Learned estimates of DFT results for possibly hypothetical materials (not simulated directly).

| Formula | Symmetry | Theory | Remark | Result |
|---|---|---|---|---|
| Rb3CsS2 | P-4m2 | ML-r²SCAN+rVV10 | - | DOS-weighted average phonon frequency ω_av 96 cm^-1 |
| BeCuPo₂Ge₄ | P321, no. 150 | ML-r²SCAN+rVV10 | - | imaginary relative permittivity (2nk) at 633 nm 17.6 |
| Mn-Al-Fe-Pt compound Mn₂Al₁₄Fe₂Pt | R3̄, no. 148 | ML-r2SCAN | probably metallic, and in good metals electrons carry most of the heat | glass limit of κ_lat 1.31 W/m-K |
| NAs₇ | Fm3̄m, no. 225 | ML-r2SCAN | - | v_m 2.64 km s⁻¹ |
| lanthanum nickel hafnium sulfide La₂NiHfS₅ | Cmc2₁, no. 36 | ML-r2SCAN | - | minimum plasma energy ħω_p 0.22 eV |
| silver beryllium aluminum telluride AgBeAlTe₃ | Cm, no. 8 | ML-r²SCAN+rVV10 and r²SCAN | - | sum of IR intensities 1700 km/mol |
| Pt₂Si(112)–Rh(001) interface | - | ML-r²SCAN+rVV10 | this method failed a lab check | equilibrium contact angle 70 ° |
| Ca-Zn-Pt compound Ca₂Zn₃Pt₂ | C2/m, no. 12 | ML-r2SCAN | - | R at λ = 550 nm 61.7 % |
| Zr-Y-Rh compound ZrY₃Rh₈ | P3m1, no. 156 | ML-r2SCAN | - | imaginary dielectric function ε_2 (interband only) at 2 eV 28.3 |
| Au6PdGe | I4/mmm | ML-r2SCAN | - | minimum unscreened ħω_p over polarizations 5.40 eV |
| Fe₂Sb₄O₁₃ | P2₁/c, no. 14 | ML-r²SCAN+U | - | maximum integrated spin magnetization within an atomic sphere 4.03 μ_B |
| AgInGeTe₄ | I4̄, no. 82 | ML-r²SCAN+rVV10 and r²SCAN | - | h⁺ polaron eff. mass 0.39 m_e |
| CaGa₂P₂O₇ | R32, no. 155 | ML-r2SCAN | - | hydrostatic piezoelectric strain coefficient (magnitude) 0.01 pC/N |
| Te₁₇Se₁₂ | P1, no. 1 | ML-r²SCAN+rVV10 | - | electron effective mass for density of states calculations 1.50 m_e |
| rubidium cesium molybdenum oxide RbCsMoO₄ | P2₁/m, no. 11 | ML-r²SCAN+rVV10 shifted to the HSE06 gap | - | theoretical maximum power conversion efficiency of a 0.5 μm thick solar cell from direct absorption 0.0 % |
| samarium lutetium tin oxide SmLuSn₂O₈ | P1̄, no. 2 | ML-r²SCAN+U | - | vibrational Helmholtz energy A_vib at 100 K 62.8 meV/atom |
| potassium strontium thorium telluride K₂SrThTe₄ | P2/m, no. 10 | ML-r2SCAN | - | polaronic binding energy of a conduction electron 40 meV |
| Ca4BiO(PO4)3 | P21/m | ML-r²SCAN shifted to the HSE06 gap + SOC | - | predicted excess of the optical onset over the energy gap 0.105 eV |
| Mg-Al-Fe-Pt compound MgAl₄Fe₁₄Pt₂ | P4/m, no. 83 | ML-r2SCAN | - | DOS at E_F 0.561 per eV per atom |
| chromium gold carbide Cr₃AuC | Pm3̄m, no. 221 | ML-r2SCAN | - | atomic volume 12.9 A^3/atom |
| MnBe₄Co₅PdPt₅ | P3, no. 143 | ML-r2SCAN | - | imaginary dielectric function ε_2 (interband only) at 1.25 eV 33.0 |
| Sc4Al2O | I4/mmm | ML-r2SCAN | - | plasmonic figure of merit −ε′/ε″ at 633 nm 0.11 |
| cesium mercury rhenium oxide CsHgReO₄ | Cmcm, no. 63 | ML-r²SCAN + SOC | - | r2SCAN band gap with spin-orbit coupling 2.87 eV |
| tungsten silicide W₄Si₃ | P4/nmm, no. 129 | ML-r2SCAN | - | DOS at E_F 0.321 per eV per atom |